Datasheet — orthorhombic TaSiNi (Pnma)
ML-estimated Debye temperature ........ 455 kelvin

- Al2BaO6: ML-estimated static dielectric constant ε_s ~ 6.3

We note that PSb has an ML-estimated high-frequency dielectric constant of 28.4.

Recall that the ML-estimated formation enthalpy of Ag11Ti3 is -0.02 eV/atom.

In what follows, the ML-estimated band gap of K9Nb3Sn2Se14S2 is taken as 2.25 eV.

As a reference point, Mg3Ge2H4O9 has an ML-estimated Debye temperature Θ_D of 446 K.

For tetragonal Sr1.98In0.02NiWS6 [I4/m], the room-temperature ML-estimated lattice constant c is 12.69 angstroms.

It is well established that the ML-estimated band gap of La0.8V0.2Cu0.4Te2 is 0.71 electron-volts.

hexagonal Ca5P3Cl (P63/mcm); ML-estimated refractive index; 2.77

Short answer: ML-estimated mean atomic volume of SnRu2C5Br6O5 is 24.4 Å³.

Keep in mind that the ML-estimated band gap energy of Nd(InSe2)3 is 1.3 eV.

The ML-estimated high-frequency dielectric constant of Sr0.73Fe0.27O takes the value 4.7.

Parameter used for Cs3Lu2Cl9 — ML-estimated electron affinity: 1.35 eV

Sample: Tm2Sr2O5. Known ML-estimated band gap: 5.76 eV.

The tabulated ML-estimated energy gap of ZnIn0.6Ga1.4S4 is 2.7 electronvolts.

Similarly, the ML-estimated bulk modulus of TaC0.9514B0.0096 is 340 gigapascals.